ML estimates for known or invented materials (not calculations)

Formula & Space group & Functional & Remark & Result \\
\hline
beryllium telluride (110) contacted by Ni2In & - & ML-r2SCAN with HSE06 band edges & this method failed a lab check & p-type barrier height 0.6 eV \\
Na4Li2TaTe3SeBr3 & No. 19 & ML-DFT-r2SCAN & - & density ρ 4.0 g/cm3 \\